Read every value below as a machine-learned estimate of what the stated method would give, not as a calculation or measurement. Some random noise has been added.

The interstitial detachment energy (cost of moving the added interstitial far from the cluster, all species neutral) obtained with ML-estimated HSE06 for the defect in Si made by adding interstitial Li to a cluster of two Mg substituted next to a vacancy is about 1.1 eV.
The best-site segregation energy (interface minus semiconductor interior) obtained with ML-estimated r2SCAN for In substituting for Si at the interface of Lu on Si(110) (remark: an idealized interface) is about -1.3 eV.
[ML-estimated r2SCAN+rVV10] The relaxed work of adhesion for the Pt(001)/Re-ended ReB2(0001) (rhenium diboride structure) junction incorporating 8.0 atoms/nm² of S (remark: this method has passed no lab check, and failed one on pairs that react) is about 1.3 J/m2.
Entry for a single H atom replacing P immediately neighbouring one C atom in an interstitial position in GaP: ML-estimated HSE06 binding energy (cost of moving the two defects far apart, all species neutral) = 3.5 eV.
The ML-estimated HSE06 defect binding energy (pair and separate parts all uncharged, positive means bound) for the In-on-Ge substitution next to Au substituting for Ge in Ge (Fd-3m) is 0.4 eV.
If ML-estimated HSE06 is used for BAs (F-43m) containing F at an interstitial site and an interstitial Ru atom as nearest neighbours, the resulting defect binding energy (pair and separate parts all uncharged, positive means bound) is about 2.37 eV.
For interstitial O bound to a monovacancy with one P substituted in its first shell in germanium, the interstitial binding energy (relative to the existing neutral cluster and a distant neutral interstitial, positive if bound) expected from ML-estimated HSE06 is 1.8 eV.
The ML-estimated r2SCAN result for the interfacial work of separation of the interface between Cr(110) and VN(110) (rock salt structure) containing 9.8e14 atoms/cm² of O (remark: not checked against measurements) is 1.59 J/m2.
Note on interstitial Al and the C_O substitutional defect in adjacent positions in the bixbyite In2O3 lattice: neutral binding energy (referenced to the two isolated neutral defects, positive if pairing is favoured) with ML-estimated HSE06 is about 2.8 eV.
The ML-estimated r2SCAN value of the interfacial dopant segregation energy for an interstitial S atom at an interface site in the VSi2 (CrSi2 type)/Ge(001) stack (remark: an idealized interface) is -2.8 eV.
